Approximate values from a learned model for materials that may not exist (not calculations)

Within ML-r2SCAN+rVV10, amorphous B41Zn37Si22 oxide (remark: a learned potential made the glass) is found to have a density of 3.24 g/cm³.